A machine-learned model estimated all of the following values to approximate the stated functional; they are not calculations or measurements. Some random noise has been added.

For the defect in diamond cubic Si made by adding an interstitial Cu atom to a vacancy decorated with four N on adjacent substitutional sites (remark: all defects neutral), the binding energy of the added interstitial at the estimated HSE level of theory is 0.7 eV.
With the estimated HSE functional, the Eb (isolated defects minus complex) for neutral pair from neutral constituents for the H_{i}-Be_{Ge} associate in zinc-blende SiGe (compositionally ordered alloy) works out to about 2.3 eV.
System: Sc_Si-Al_Ge in zinc-blende SiGe (F-43m, #216, an ordered alloy); functional: estimated HSE; binding energy (positive if they attract) (between neutral defects): 0.3 eV.
The value we adopt for the estimated HSE binding energy Eb for neutral pair from neutral constituents (> 0 is attractive) of the (N_Ge + Sn_Ge) complex in α-germanium is 0.9 eV.
The capture energy (drop in energy on adding one neutral interstitial to the neutral cluster) that estimated HSE assigns to a vacancy whose nearest neighbours include two B in Ge with one vanadium atom in an interstitial position attached is 4.6 eV.
The complex binding energy for neutral pair from neutral constituents (positive = bound) obtained with estimated HSE for the B-Hf pair (B_i–Hf_i) in zincblende Si0.5Ge0.5 (long-range-ordered alloy) is 2.2 eV.
Turning to Mn on Si's site next to interstitial H in zinc-blende SiGe (F-43m, an ordered alloy), the estimated HSE binding energy (positive if they attract) (between neutral defects) amounts to 2.15 eV.
Entry for an extra vanadium atom between lattice sites added to a vacancy decorated with four Mg on adjacent substitutional sites in diamond-cubic Ge (Fd-3m) (remark: all defects neutral): estimated HSE interstitial trapping energy = about 2.1 eV.
System: Y on Si's site next to interstitial vanadium in zinc-blende SiGe (F-43m, an ordered alloy); functional: estimated HSE; binding energy of the complex (neutral pair from neutral constituents, > 0 is attractive): 1.7 eV.
Based on estimated HSE, the binding energy Eb for neutral defects (energy cost of separating the pair) for a Cr-on-Si substitution next to interstitial Pd in zinc-blende SiGe (F-43m, compositionally ordered alloy) is estimated at 1.7 eV.
The predicted total neutral-cluster binding energy for a single Bi3V defect in α-germanium, using estimated HSE, is 4.83 eV.
Estimated pairing energy for neutral defects (energy cost of separating the pair) for the Ta-S pair (Ta<sub>i</sub>–S<sub>i</sub>) in α-Ge (estimated HSE): 0.8 eV.
The estimated HSE interstitial-to-cluster binding energy for one Ni atom in an interstitial position added to a vacant site bordered by two Al in substitutional positions in diamond-cubic germanium (Fd-3m) (remark: all defects neutral) is about 2.8 eV.
The short answer is that the estimated HSE binding energy (positive if they attract) (between neutral defects) for Ta on Ge's site next to interstitial Li in zinc-blende SiGe (F-43m, an ordered alloy) is 0.7 eV.
In the case of a substitutional Re impurity paired with an interstitial Ta atom in diamond-cubic germanium, the binding energy (positive if they attract) (between neutral defects) from estimated HSE is 2.6 eV.
Within estimated HSE, the E_bind for neutral defects (energy released on pairing) for manganese in an interstitial position neighboring sodium in an interstitial position in zinc-blende Si0.5Ge0.5 (ordered alloy structure) comes to 1.1 eV.
The estimated HSE functional places the binding energy (positive if they attract) (between neutral defects) for Ni on Ge's site next to W on Ge's site in diamond-cubic Ge (Fd-3m) at about 0.5 eV.
